# Estimates from a network trained on simulations for possibly hypothetical materials (not first-principles results)

ML-r2SCAN predicts that GaCoV<sub>2</sub> (space group P4/mmm) has an imaginary part of the dielectric constant due to interband transitions at 5 eV of 9.1.

ML-GW (G0W0@r2SCAN) gives In2GaFe3Se3S6 (space group Cc) a predicted minimum direct band gap of 1.39 eV.